Output of a DFT surrogate for possibly hypothetical materials (not calculations)

ML-r²SCAN+rVV10 run on BiAgGe₂Se₆ (C2/c, No. 15) finished: band gap pressure coefficient = -46 meV/GPa
ML-r2SCAN meta-GGA run on beta-magnesium pyrovanadate finished: band gap pressure coefficient = 2 meV/GPa
ML-r2SCAN meta-GGA run on IrCuF₆ (R3̄, No. 148) finished: band gap pressure coefficient = -5 meV/GPa
ML-r2SCAN meta-GGA run on Sb₂O₈STe (P1̄, No. 2) finished: band gap pressure coefficient = -14 meV/GPa